Machine-learning estimates, not calculations

estimated r2SCAN+rVV10 predicts that the tetragonal ZnF₂(100)/tetragonal Cs₂HgO₂(110) interface has a work of interfacial separation of 0.5 J m-2.